Crystal	Symmetry	System	Method	Remark	Result
BiGaO<sub>3</sub>/SrHfO<sub>3</sub> interface (substrate: KTaO<sub>3</sub>(001))	-	-	an ML model of a dielectric-dependent hybrid+SOC	this method failed a lab check	conduction band step from BiGaO<sub>3</sub> to SrHfO<sub>3</sub> 2.05 eV
tetragonal Bi<sub>2</sub>CO	No. 141	-	ML-HSE06	-	estimated band gap E<sub>g</sub> 0.00 eV
orthorhombic cesium sodium selenide CsNaSe<sub>4</sub>	No. 19	-	ML-r²SCAN+rVV10	-	conduction-band effective mass 0.91 mₑ
zircon-type HfSiO<sub>4</sub>(101) grown on orthorhombic Ba<sub>2</sub>ZnAs<sub>2</sub>(010)	-	-	ML-r²SCAN+rVV10 with HSE06 band edges	-	valence band step from Ba<sub>2</sub>ZnAs<sub>2</sub> to HfSiO<sub>4</sub> -4.19 eV
orthorhombic silver yttrium tin sulfide AgYSnS<sub>4</sub>	No. 74	-	ML-r²SCAN+rVV10	without LO-TO splitting	top zone-centre optical mode 344 1/cm
monoclinic Al<sub>2</sub>O<sub>3</sub>(100) with a β-BeO<sub>2</sub>H<sub>2</sub>(001) overlayer, lattice match 2	-	-	ML-r²SCAN+rVV10	this method failed a lab check	W<sub>sep</sub> 0.82 J/m^2
SrGa2O4	Pnma	Ga and Sr on each other's sites, charge: 0	ML-r2SCAN	-	total energy change on exchanging the positions of two nearby atoms 3.28 eV
orthorhombic PrLaSnTe<sub>2</sub>Se	No. 63	-	ML-HSE06	-	ion-clamped dielectric constant 11.9
Ge17Se2	R-3m	(0001) surface	an ML model of the study of adsorption in HSE06+D4 (starting from r²SCAN's structures)	-	S* adsorption energy ΔE<sub>ads</sub> (hybrid DFT, HSE06+D4) 0.39 eV
Ti6RhP2	P-62m	-	ML-r2SCAN	-	formation energy -0.91 eV/atom
cubic lanthanum actinium iron oxide LaAc<sub>3</sub>Fe<sub>4</sub>O<sub>12</sub>(100) surface	No. 204	from the bulk band edges	ML-HSE06	-	IP 5.16 eV
TiOs on diamond(110)	-	-	ML-r2SCAN	-	specific interfacial energy 3.86 J/m^2
orthorhombic PbYO<sub>3</sub>Cl(100) surface	No. 62	from the bulk band edges	ML-r²SCAN+rVV10	-	IP 7.83 eV
hexagonal Sr-Pd-Au compound SrPdAu	No. 187	-	ML-r2SCAN	-	formation energy -0.69 eV/atom
orthorhombic CsBa<sub>7</sub>Ru<sub>4</sub>Pt<sub>4</sub>Al<sub>3</sub>Te<sub>2</sub>	No. 47	-	ML-r2SCAN	-	formation energy -0.77 eV/atom
monoclinic lanthanum silver oxide La<sub>3</sub>AgO<sub>6</sub>(001) surface	No. 10	from the bulk band edges	ML-r2SCAN	-	IP 5.68 eV
melt-quenched amorphous SiCO (atomic ratio Si:C:O = 28:34:38, 2.293 g/cm3)	-	-	ML-r²SCAN+rVV10	a learned potential made the glass	Young's modulus E 118 GPa
WC/BeTe(001) interface	-	-	ML-r2SCAN	-	specific interfacial energy 2.83 J/m^2
monoclinic Ge(TeO<sub>3</sub>)<sub>2</sub>	No. 14	fluorine dopant on an oxygen site (F<sub>O</sub>)	ML-HSE06	further charges may be stable	(0/1+) CTL above the VBM 3.23 eV
trigonal yttrium aluminum nitride YAl<sub>7</sub>N<sub>8</sub>	No. 156	-	ML-DD-RSH-CAM with spin-orbit coupling	-	estimated band gap E<sub>g</sub> 5.22 eV
melt-quenched amorphous Si–Ca–O–N (34.1 at.% Si, 6.5 at.% Ca, 29.1 at.% O and 30.3 at.% N)	-	-	ML-r2SCAN	a learned potential made the glass	static relative permittivity 8.0
monoclinic cadmium zinc sulfide CdZnS<sub>2</sub>	No. 8	magnesium dopant on a zinc site (Mg<sub>Zn</sub>)	ML-r²SCAN+rVV10 with HSE06 band edges	further charges may be stable	(1-/0) CTL above the VBM 3.10 eV
Si/Al0.9375Ga0.0625As0.875Sb0.125 on GaAs(001)	-	-	ML-HSE06+SOC	this method failed a lab check	valence band step from Al<sub>0.9375</sub>Ga<sub>0.0625</sub>As<sub>0.875</sub>Sb<sub>0.125</sub> to Si 0.13 eV
chalcopyrite copper indium telluride	-	vanadium dopant on a copper site, in the growth that favours it most	ML-r²SCAN+rVV10 with HSE06 band edges	further charges may be stable	formation energy ΔE<sub>f</sub> with the Fermi level at the center of the bandgap 1.36 eV